Surrogate-model predictions

Within estimated HSE06, F on C's site next to F on C's site in 4H-SiC is found to have a binding energy (positive if they attract) (F_C(0) + F_C(0) → F_C–F_C(0)) of 2.36 eV.
The nearest-neighbour pair of a single Hf vacancy and one O atom in place of a host Hf atom in monoclinic HfO2 was studied in ML-predicted HSE06, where its binding energy of the complex formed via O_Hf(0) + v_Hf(-4) → O_Hf–v_Hf(-4) equals 1.21 eV.
Within estimated HSE06, Cu on Zr's site next to Ga on Zr's site in monoclinic ZrO2 (space group P21/c) is found to have a complex binding energy for total charge +1 of 1.1 eV.
Y at a site normally held by Ga and C occupying one Ga site on neighbouring sites in wurtzite GaN was studied in ML-estimated HSE06 (remark: shallow levels aren't counted), where its position of the +2/+1 level above the VBM equals 0.35 eV.